Estimates, from a fitted model

Columns: ML-estimated band gap energy [electronvolts]; ML-estimated enthalpy of formation [eV per atom]; ML-estimated ε_0; ML-estimated point of fusion [K]; ML-estimated thermal conductivity κ [W m⁻¹ K⁻¹]
NaSb(FS3)2 2.23 -0.78 12.0 557 0.93
Li<sub>2</sub>CuSn<sub>3</sub>S<sub>8</sub> (Fd-3m, cubic) 1.28 -0.74 13.5 1050 1.36
Pb<sub>0.94</sub>Sn<sub>0.06</sub>S<sub>0.97</sub>Te<sub>0.03</sub> 0.56 -0.49 209 1218 1.05
Rb<sub>2</sub>PdS<sub>2</sub> (Immm, orthorhombic) 1.77 -1.1 8.8 1120 1.71
Sr<sub>2</sub>SeO<sub>5</sub> 4.23 -2.3 10.1 1551 1.68
SCrSbO6 2.83 -1.7 9.8 1121 3.04
Cu<sub>0.95</sub>Cd<sub>0.05</sub>O 1.38 -0.79 12.3 1347 4.30
CdLu<sub>2</sub>O<sub>4</sub> 4.03 -3.1 13.3 2196 4.32
SrMnS<sub>2</sub>O<sub>6</sub> 4.61 -2.1 8.3 1088 1.64
SrCrSb<sub>2</sub>O<sub>7</sub> 2.31 -2.2 12.4 1862 3.01
ErBiO<sub>3</sub> 2.90 -2.6 32.0 1686 1.51
Cs<sub>2</sub>GeSe<sub>4</sub> 2.07 -0.9 8.1 871 0.57
Sb<sub>2</sub>S<sub>0.1</sub>Se<sub>2.9</sub> 1.16 -0.26 83 837 0.83
Rb<sub>8</sub>GeTe<sub>6</sub> 1.78 -1.0 7.4 944 0.63
SnS1.3Se0.7 (P-3m1) 1.74 -0.50 14.5 953 3.87
Na<sub>0.1</sub>Li<sub>0.9</sub>F 12.16 -3.2 8.6 1002 6.2
TaAg<sub>3</sub>S<sub>4</sub> 2.61 -0.54 5.4 1109 0.99
LiAlP<sub>14</sub> 1.70 -0.22 10.9 978 4.29
DyYO3 5.65 -3.9 16.8 2511 3.72
SrMn(CO<sub>3</sub>)<sub>2</sub> 4.98 -2.2 8.2 1303 2.85
RbTaGeSe<sub>5</sub> 1.38 -0.8 18.3 1077 0.72
CeNd<sub>0.6</sub>La<sub>0.4</sub>S<sub>3</sub> 1.34 -2.4 20.8 1932 0.97
Fe1.92Ni0.08Ru2O7 0.83 -1.4 20.1 1559 8.7
Bi3IO4 2.30 -1.2 29.6 1138 1.16